monoclinic HfTa$_{4}$C$_{4}$ (C2/m), (001) slab
functional: ML-DFT-r2SCAN
electron work function: 3.41 eV

La5AuIn2 (I4/mcm), (101) surface
functional: ML-DFT-r2SCAN
electron work function: 2.89 eV